Estimates for ideal, clean interfaces

P-4m2 InGaAs2(100) [zincblende (110)] on I-42d ZnSnP2(110) | ML-estimated r2SCAN+rVV10 | interface separation energy: 1.74 J/m2
Fm-3m LaN(100) on Fm-3m RbBr(100) | ML-estimated r2SCAN+rVV10 | interface separation energy: 0.3 J/m2
SrF2(110) [Fm-3m] on a CsPbCl3(100) [Pm-3m] substrate | ML-estimated r2SCAN+rVV10 | interface separation energy: 0.55 J/m2
LaAlO3(10-14) [R-3c] on a PtO2(100) [Pnnm] substrate | ML-estimated r2SCAN+rVV10 | interface separation energy: 3.03 J/m2
MgO(100) [Fm-3m] on a LaAlO3(11-20) [R-3c] substrate | ML-estimated r2SCAN+rVV10 | interface separation energy: 0.98 J/m2
NbPd3(001) [I4/mmm] on a Fe3O4(100) [Fd-3m] substrate | ML-estimated r2SCAN+rVV10 | interface separation energy: 2.68 J/m2
Cmc21 MoP2(010) on F-43m GaN(100) | ML-estimated r2SCAN+rVV10 (remark: this method failed a lab check: work of separation) | interface separation energy: 2.66 J/m2
NbC(100) [Fm-3m] on an Yb(110) [Fm-3m] substrate | ML-estimated r2SCAN+rVV10 | interface separation energy: 1.65 J/m2
Pm-3m YAg(111) on Pnma PtSi(011) | ML-estimated r2SCAN+rVV10 | interface separation energy: 3.01 J/m2
Ir(001)/SrMoO3(110) (cubic perovskite structure) | ML-estimated r2SCAN+rVV10 (remark: this method has passed no lab check, and failed one on pairs that react) | work of interfacial separation per unit area: 2.86 J/m2
P42/mnm MgF2(101) on R-3c NdAlO3(0001) | ML-estimated r2SCAN+rVV10 | interface separation energy: 1.52 J/m2
La(001)/TaSi2(0001) (C40 structure) | ML-estimated r2SCAN+rVV10 (remark: this method has passed no lab check, and failed one on pairs that react) | work of interfacial separation per unit area: 2.82 J/m2
Co(110) [Fm-3m] on a Na(110) [Im-3m] substrate | ML-estimated r2SCAN+rVV10 | interface separation energy: 1.46 J/m2
P-3m1 MgBr2(0001) on R3c Ag3AsS3(11-20) | ML-estimated r2SCAN+rVV10 | interface separation energy: 0.21 J/m2
P6/mmm AlB2(0001) on Fd-3m Si(100) | ML-estimated r2SCAN+rVV10 (remark: this method failed a lab check: work of separation) | interface separation energy: 2.33 J/m2
FeP2(101) [Pnnm] on an OsP2(101) [Pnnm] substrate | ML-estimated r2SCAN+rVV10 | interface separation energy: 3.92 J/m2
SrGa4(112) [I4/mmm] on a CdSiAs2(101) [I-42d] substrate | ML-estimated r2SCAN+rVV10 (remark: this method failed a lab check: work of separation) | interface separation energy: 0.92 J/m2
Ta(110)/Ta2Si(101) (CuAl2 structure) | ML-estimated r2SCAN+rVV10 (remark: this method has passed no lab check, and failed one on pairs that react) | work of interfacial separation per unit area: 4.43 J/m2
Ta2B(211) [I4/mcm] on an As2SO6(001) [P2_12_12] substrate | ML-estimated r2SCAN+rVV10 (remark: this method failed a lab check: work of separation) | interface separation energy: 1.79 J/m2
Pa(110) [I4/mmm] on a KNdS2(10-14) [R-3m] substrate | ML-estimated r2SCAN+rVV10 (remark: this method failed a lab check: work of separation) | interface separation energy: 1.68 J/m2
Cu(100) [Fm-3m] on a Bi4Se3(0001) [R-3m] substrate | ML-estimated r2SCAN+rVV10 | interface separation energy: 1.17 J/m2
ZrPtGe(001) [Pnma] on a HfIr3(100) [Pm-3m] substrate | ML-estimated r2SCAN+rVV10 | interface separation energy: 4.86 J/m2
Cu(100) [Fm-3m] on a LiTaO3(11-20) [R3c] substrate | ML-estimated r2SCAN+rVV10 (remark: this method failed a lab check: work of separation) | interface separation energy: 1.01 J/m2
NdMg2(100) [Fd-3m] on a Ba2Nb5O9(001) [P4/mmm] substrate | ML-estimated r2SCAN+rVV10 | interface separation energy: 2.03 J/m2
FePd(101) [P4/mmm] on a Ho(10-11) [P6_3/mmc] substrate | ML-estimated r2SCAN+rVV10 | interface separation energy: 3.34 J/m2
Ni3Sn4(100) [C2/m] on a MgAl2O4(100) [Fd-3m] substrate | ML-estimated r2SCAN+rVV10 (remark: this method failed a lab check: work of separation) | interface separation energy: 1.42 J/m2
Immm Na2PtO2(011) on P-43m Cu3VS4(110) | ML-estimated r2SCAN+rVV10 | interface separation energy: 1.05 J/m2
NiAl(110) on MoN(10−10) (δ-MoN structure) | ML-estimated r2SCAN+rVV10 (remark: this method has passed no lab check, and failed one on pairs that react) | work of interfacial separation per unit area: 2.24 J/m2
Mo(111) [Im-3m] on a W(110) [Im-3m] substrate | ML-estimated r2SCAN+rVV10 | interface separation energy: 4.94 J/m2
NbN(10-10) [P-6m2] on a GeSe(100) [Pnma] substrate | ML-estimated r2SCAN+rVV10 (remark: this method failed a lab check: work of separation) | interface separation energy: 0.63 J/m2
Pm-3m KMgF3(110) on Fm-3m CaF2(110) | ML-estimated r2SCAN+rVV10 | interface separation energy: 0.83 J/m2
Cu(111) [Fm-3m] on a SrCaGe(100) [Pnma] substrate | ML-estimated r2SCAN+rVV10 (remark: this method failed a lab check: work of separation) | interface separation energy: 1.21 J/m2